Learned estimates of DFT results for materials that may not exist (not simulated directly):

We ran ML-r²SCAN+rVV10 on amorphous Ge44Si22Te34 (remark: a learned potential made the glass) and found that its formation energy is 0.1 eV/atom.